{"formula": "ZnCdSe2", "sg": "Pm", "xc": "ML-r²SCAN+rVV10 and r²SCAN", "IR intensity of the most intense mode [km/mol]": 141}